None of the values below was calculated or measured; each is a machine-learned estimate of what the named method would yield. Some random noise has been added.

System: an interstitial Ni atom where Li meets Si(001) (remark: an idealized interface); functional: surrogate r2SCAN; segregation energy (dopant energy at the best interface site minus that inside the semiconductor): -1.4 eV.
If surrogate HSE06 is used for Bi substituting for Te paired with a single Cu atom replacing Cd at nearest-neighbour distance in zinc-blende CdTe, the resulting pair binding strength (energy by which the neutral pair lies below its separate neutral constituents) is about 0.2 eV.
Here the relaxed work of adhesion for IrO2(110) (rutile structure) covered first with Cl at an areal density of 10.0 nm^-2 and then with Pd(111) (remark: this method has passed no lab check, and failed one on pairs that react) is given by surrogate r2SCAN+rVV10 as about 1.4 J/m2.
If surrogate r2SCAN+rVV10 is used for Ag(001) bonded to Al-ended Ti2AlC(0001) (211 MAX structure) with Zr at an areal density of 10.3 nm^-2 in between (remark: this method has passed no lab check, and failed one on pairs that react), the resulting film-substrate work of separation (including relaxation, with the impurity remaining on the surface where it is more stable) is about 2.80 J/m2.
